Estimated by a model fitted to DFT

| Compound | Functional | Remark | Work of interfacial separation [J/m2] |
|---|---|---|---|
| hexagonal WN(0001) on top of hexagonal MnTe(10-12) | surrogate r²SCAN+rVV10 | this method failed a lab check: work of separation | 2.3 |
| cubic TiN(100) on top of bcc Ra(110) | surrogate r²SCAN+rVV10 | - | 0.8 |
| I-4 Zr3Te(110) on Fm-3m ScAs(100) | surrogate r²SCAN+rVV10 | - | 2.35 |
| cubic ScAs(100) on top of orthorhombic BaGeO₃(001) | surrogate r²SCAN+rVV10 | this method failed a lab check: work of separation | 0.67 |